Au2Eu2Sb2Se [I4/mmm] by ML-r²SCAN+rVV10 -> Debye temperature 186 K